Estimates, from a fitted model

Columns: ML-estimated bulk modulus [GPa]; ML-estimated thermal conductivity [W m⁻¹ K⁻¹]; ML-estimated hardness [GPa]; ML-estimated formation enthalpy [eV/atom]; ML-estimated Debye temperature θ_D [K]
CsCo0.7Fe0.3O2 = 54, 2.2, 3.66, -1.57, 250
C4 Ga4 Si1 = 155, 10, 10.1, 0.07, 590
Bi1 Cl1 = 20.1, 1.2, 0.56, -0.64, 120
In1 S4 Si1 V6 = 115, 2.7, 5.1, -0.81, 400
HfBi = 90, 10, 2.38, -0.44, 200
Fe3Se = 100, 3.7, 4.26, -0.09, 280
Li1 N1 O2 = 25.7, 2.5, 0.88, -1.00, 360
Nb0.5Ti0.5FeSb = 136, 7.7, 6.8, -0.41, 360
PrNbO4 = 132, 2.8, 5.5, -3.39, 390
Nb3Sn0.36As0.54 = 181, 6.4, 8.3, -0.33, 320
Al1 Au9 La2 = 112, 14, 3.26, -0.54, 160
cubic Ni1 Os1 [Fm-3m, No. 225] = 293, 63, 3.21, 0.09, 400
Er2 Si2 Te2 Y5 = 64, 1.3, 4.11, -1.06, 260
Al2 Nd2 Pr5 Ru3 Zr1 = 64, 2.4, 3.45, -0.38, 180